ML estimates.

When La5Ru2Se2 [Cmce] is calculated with ML-r²SCAN+rVV10, the estimated band gap is 0.00 eV.
We ran ML-r²SCAN+rVV10 on DyY3S6 [No. 11] (remark: 4f levels left out) and found that its estimated band gap is 1.27 eV.
We ran ML-r2SCAN on MgHfVFe3Sb3 [No. 8] and found that its estimated band gap is 0.00 eV.
We ran ML-r2SCAN on SnPdTeO6 [Imm2] and found that its estimated band gap is 0.53 eV.